Wherever a method is named below, the value is a machine-learned estimate of what it would give, not a calculation or measurement. Some random noise has been added.

Modelling W(110) deposited over 0.75 ML of fluorine on LaScO<sub>3</sub>(100) (orthorhombic perovskite type) (remark: this method failed a lab check: a work of adhesion's change between two substrates) with surrogate r2SCAN+rVV10, one finds that the separation energy per unit area (after relaxation, impurity kept on the side that minimizes the energy) is 1.8 J/m².
Based on surrogate r2SCAN meta-GGA, the relaxed separation work (lower of the values for leaving the impurity on the film or on the substrate) for Sb(0001) on CoSi<sub>2</sub>(110) (fluorite type) with 12.5 sulfur atoms per square nanometre between them (remark: not checked against measurements) is estimated at about 0.1 J/m².
What does surrogate r2SCAN+rVV10 give for the work of separation (relaxed, with the impurity staying on whichever surface gives the lower energy) of an interface holding 5.6 atoms of hydrogen per square nanometre between Sn(100) and Ti-terminated Ti<sub>5</sub>Si<sub>3</sub>(0001) (Mn5Si3 type) (remark: this method has passed no lab check, and failed one on pairs that react)? 1.5 J/m².
Our surrogate r2SCAN+rVV10 estimate of the work of separation (relaxed separated slabs minus the joined interface, per unit area, with the impurity on its preferred side) for In(101) on ZrSi<sub>2</sub>(001) (C49 type) with chlorine at 1.27 monolayer coverage where the two meet (remark: this method has passed no lab check, and failed one on pairs that react) is 0.8 J/m².
Going by surrogate r2SCAN+rVV10, the work of separation (relaxed, with the impurity staying on whichever surface gives the lower energy) for TiAl(101) in contact with TaB(111) (CrB type) across an interface containing nitrogen at 12.3 atoms per nm² (remark: this method has passed no lab check, and failed one on pairs that react) should be 2.7 J/m².
The surrogate r2SCAN meta-GGA data give the work of adhesion (energy per area to part the interface into relaxed surfaces, leaving the impurity where the energy is lower) for the Cr(110)/Ta-terminated TaN(0001) (tungsten carbide structure) interface with 4.0 atoms/nm² of sulfur (remark: not checked against measurements) as about 3.7 J/m².
Turning to the Re(0001)/MoO<sub>2</sub>(-101) (tugarinovite type) stack with 6.2e14 carbon atoms per square centimetre between the layers (remark: not checked against measurements), the surrogate r2SCAN meta-GGA relaxed work of separation (cost per unit area of detaching the film, with the impurity on the more favourable face) amounts to about 1.6 J/m².
In this work, the relaxed separation energy per unit area for an interface holding 1.2e15 fluorine atoms per square centimetre between In(101) and SiO<sub>2</sub>(101) (α-cristobalite structure) (remark: this method failed a lab check: a work of adhesion's change between two substrates) at the surrogate r2SCAN+rVV10 level is about 0.28 J/m².
Our surrogate r2SCAN+rVV10 estimate of the work of separation (relaxed separated slabs minus the joined interface, per unit area, with the impurity on its preferred side) for the Y(0001)/Ta<sub>2</sub>C(01-11) (anti-CdI2 type) stack with an amount of oxygen equivalent to 0.33 ML between the layers (remark: this method has passed no lab check, and failed one on pairs that react) is 2.43 J/m².
For the relaxed work of separation (impurity left on the energetically preferred surface) of La<sub>2</sub>SiO<sub>5</sub>(100) (X1 oxyorthosilicate type) coated with Pb(111), with fluorine at an areal density of 7.6 nm^-2 at the boundary (remark: this method failed a lab check: a work of adhesion's change between two substrates), surrogate r2SCAN+rVV10 yields 1.2 J/m².
Applied to the Ni(001)/LiF(110) (rock salt type) interface with 6.7e14 atoms/cm² of hydrogen (remark: this method failed a lab check: a work of adhesion's change between two substrates), surrogate r2SCAN+rVV10 gives the relaxed adhesion energy (work per area to split the interface, minimized over which surface keeps the impurity) as about 0.8 J/m².
For an overlayer of Li(110) on Mo<sub>2</sub>C(111) (ζ-Fe2N type) with an amount of carbon equivalent to 0.58 ML at the buried interface (remark: not checked against measurements), the surrogate r2SCAN meta-GGA relaxed interfacial work of separation is 2.5 J/m².
Note that the surrogate r2SCAN+rVV10 work of separation for Mg(0001)/B-terminated MgB<sub>2</sub>(0001) (aluminium diboride type) with phosphorus at 0.57 monolayer coverage between film and substrate (remark: this method has passed no lab check, and failed one on pairs that react) is 1.9 J/m².
